Estimates for ideal, clean interfaces

P6_3/mmc Ta2AlC(0001)/Fm-3m NaCl(110) stack; ML-predicted r2SCAN+rVV10 (remark: this method failed a lab check: work of separation); work of separation W_sep: 0.71 J/m2
P-3m1 Mg3Nb6O11(0001) on P63/m Ba4Ta2O9(0001); ML-predicted r2SCAN+rVV10; work of separation W_sep: 1.61 J/m2
P6/mmm LaZn5(0001)/Pnma SnSe(100) stack; ML-predicted r2SCAN+rVV10 (remark: this method failed a lab check: work of separation); work of separation W_sep: 1.01 J/m2
Pnnm CrB4(101) on P6/mmm ScB2(11-20); ML-predicted r2SCAN+rVV10; work of separation W_sep: 4.2 J/m2
P2_13 CoSi(100)/Fm-3m NbC(100) stack; ML-predicted r2SCAN+rVV10; work of separation W_sep: 2.95 J/m2
P6_3/mmc WB2(0001)/R-3m RbHoS2(0001) stack; ML-predicted r2SCAN+rVV10 (remark: this method failed a lab check: work of separation); work of separation W_sep: 0.53 J/m2
P4_2/mnm RuO2(100)/C2/m CuAl(11-2) stack; ML-predicted r2SCAN+rVV10; work of separation W_sep: 2.76 J/m2
I-42d CuPN2(101) on P42/mnm MgF2(100); ML-predicted r2SCAN+rVV10; work of separation W_sep: 0.87 J/m2
I4_1/amd Mo2N(100)/Fm-3m NiSi2(110) stack; ML-predicted r2SCAN+rVV10; work of separation W_sep: 2.93 J/m2
Pm-3m NbIr3(111) on Pm-3m TiIr3(110); ML-predicted r2SCAN+rVV10; work of separation W_sep: 4.97 J/m2
P63/mmc Ho(10-10) on P63/mmc MoSe2(0001); ML-predicted r2SCAN+rVV10 (remark: this method failed a lab check: work of separation); work of separation W_sep: 1.46 J/m2
R3m NiS(11-20)/P2_1/c ZrO2(110) stack; ML-predicted r2SCAN+rVV10 (remark: this method failed a lab check: work of separation); work of separation W_sep: 0.6 J/m2
C2/m Ga2O3(100)/P-62m CaP(10-10) stack; ML-predicted r2SCAN+rVV10; work of separation W_sep: 1.11 J/m2
Pm-3m AuZn(100)/P6_3/mmc C(0001) stack; ML-predicted r2SCAN+rVV10; work of separation W_sep: 0.44 J/m2
MoSi2(110) with a Ta(110) overlayer; ML-predicted r2SCAN+rVV10 (remark: this method has passed no lab check, and failed one on pairs that react); work of separation W_sep: 4.73 J/m2
P-62m Pd2Ge(10-10)/Pm-3m HoHg(111) stack; ML-predicted r2SCAN+rVV10; work of separation W_sep: 3.09 J/m2
P-3m1 Ag2BaS2(0001)/P-3m1 Pd3P2S8(0001) stack; ML-predicted r2SCAN+rVV10; work of separation W_sep: 0.16 J/m2
C2/m Gd3BiO3(20-1)/P6_3mc PbI2(0001) [4H polytype] stack; ML-predicted r2SCAN+rVV10; work of separation W_sep: 0.81 J/m2
Pm-3m ThTe(110) on Fd-3m Si(110); ML-predicted r2SCAN+rVV10 (remark: this method failed a lab check: work of separation); work of separation W_sep: 2.26 J/m2
Fd-3m Ge(110)/P2_1/m HfS3(001) stack; ML-predicted r2SCAN+rVV10; work of separation W_sep: 0.47 J/m2
P4/mmm Ba2Nb5O9(001)/Im-3m Na(111) stack; ML-predicted r2SCAN+rVV10; work of separation W_sep: 1.33 J/m2
PbWO4(101) with an Ag(001) overlayer; ML-predicted r2SCAN+rVV10 (remark: this method failed a lab check: a work of adhesion's change between two substrates); work of separation W_sep: 0.6 J/m2
Fm-3m VN(100) on R-3m PtTe(0001); ML-predicted r2SCAN+rVV10; work of separation W_sep: 0.89 J/m2
Fm-3m Ir(111) on P63/mmc SrCuAs(10-10); ML-predicted r2SCAN+rVV10 (remark: this method failed a lab check: work of separation); work of separation W_sep: 2.01 J/m2
P-4m2 AlInAs2(001) [zincblende (100)]/Fd-3m ZnGa2O4(100) stack; ML-predicted r2SCAN+rVV10; work of separation W_sep: 1.56 J/m2
Fm-3m Au(110) on Pm-3m PbTiO3(110); ML-predicted r2SCAN+rVV10 (remark: this method failed a lab check: work of separation); work of separation W_sep: 0.83 J/m2
P4/mbm YB4(100)/Pnma BaBr2(001) stack; ML-predicted r2SCAN+rVV10 (remark: this method failed a lab check: work of separation); work of separation W_sep: 0.72 J/m2
P6_3/mmc Zr(0001)/P4/nmm BaHI(001) stack; ML-predicted r2SCAN+rVV10 (remark: this method failed a lab check: work of separation); work of separation W_sep: 0.73 J/m2
Pm-3m YbIn(100) on Pnma NdBO3(100); ML-predicted r2SCAN+rVV10 (remark: this method failed a lab check: work of separation); work of separation W_sep: 1.56 J/m2
Cmcm VB(010) on Fm-3m Co2MnGa(110); ML-predicted r2SCAN+rVV10; work of separation W_sep: 5.04 J/m2
P6_3/mmc V2AlC(10-10)/P4/mmm FePt(100) stack; ML-predicted r2SCAN+rVV10; work of separation W_sep: 3.25 J/m2
P6_3/mmc Hf3Al3C5(0001)/Pa-3 RuTe2(111) stack; ML-predicted r2SCAN+rVV10 (remark: this method failed a lab check: work of separation); work of separation W_sep: 2.01 J/m2